CuOs in Fm-3m by ML-r2SCAN meta-GGA → enthalpy of formation 0.26 eV/atom
AsOI2 in C2/m by ML-r2SCAN and r2SCAN+rVV10 → total (electronic + ionic) dielectric constant 30.0
Mg5Tl2In12Si5Sb4P20 in C2, (001) surface by ML-r2SCAN meta-GGA → surface energy 0.69 J/m2
Li4HgBi3 in P4/mmm, (110) surface by ML-r2SCAN+rVV10 → surface energy 0.49 J/m2
amorphous Zr46Hf29Mg25 oxide by ML-r2SCAN+rVV10 (remark: a learned potential made the glass) → elastic modulus 139 GPa
Li2PbZnO4 in P2/m by ML-r2SCAN meta-GGA (remark: without LO-TO splitting) → highest phonon wavenumber at q = 0 (without LO–TO splitting) 552 cm^-1
CaSnNi2Te2 in P-3m1 by ML-r2SCAN meta-GGA → Drude plasma energy ħΩ_p 3.19 eV
amorphous aluminum silicon lanthanum oxide (Si/(Al+Si+La) = 0.4, La/(Al+Si+La) = 0.09) by ML-r2SCAN meta-GGA (remark: a learned potential made the glass) → ΔE_form -3.10 eV/atom